Machine-learning estimates, not calculations

crystal; theory; remark; result
interface between Be(0001) and Si-terminated W5Si3(110); estimated r2SCAN+rVV10; this method has passed no lab check, and failed one on pairs that react; separation work 2.2 J/m^2
hexagonal Zn(0001) with a cubic PtSn2(111) overlayer; estimated r2SCAN+rVV10; -; ideal work of separation (W_sep) 1.1 J/m^2
Cu(111) on B-ended MgB2(0001) (aluminium diboride structure); estimated r2SCAN+rVV10; this method has passed no lab check, and failed one on pairs that react; separation work 4 J/m^2
Fm-3m HoS(100) on P4/mmm BaNb7O9(001); estimated r2SCAN+rVV10; -; ideal work of separation (W_sep) 1.5 J/m^2
cubic RhSi(100) with a rhombohedral PtTe(0001) overlayer; estimated r2SCAN+rVV10; -; ideal work of separation (W_sep) 1.2 J/m^2
cubic TbHg(111) with a cubic AuZn(100) overlayer; estimated r2SCAN+rVV10; -; ideal work of separation (W_sep) 2.6 J/m^2
cubic KH(100) with a hexagonal MnSb(10-11) overlayer; estimated r2SCAN+rVV10; this method failed a lab check: work of separation; ideal work of separation (W_sep) 0.7 J/m^2
cubic NdZn(110) with a cubic MgAg(110) overlayer; estimated r2SCAN+rVV10; -; ideal work of separation (W_sep) 1.8 J/m^2